Estimates for ideal, clean interfaces

the NaTaO3 (010) (orthorhombic perovskite structure)–AgMg (110) interface was studied in estimated r2SCAN+rVV10 (remark: this method failed a lab check: a work of adhesion's change between two substrates), where its W_sep equals 0.73 J/m^2.
Within estimated r2SCAN+rVV10, cubic ScPd3 (100) on an orthorhombic BiInO3 (100) substrate (remark: this method failed a lab check: work of separation) is found to have a W_sep of 2.4 J/m^2.